| Crystal | Space group | Functional | Maximum squared thickness-shear coupling factor [%] |
|---|---|---|---|
| rhombohedral Er2ScCoS6 | R3 | ML-DFT (r2SCAN) | 2 |
| Rb2Bi2(SeO3)3Br2 | Cm | ML-DFT (r2SCAN) | 16 |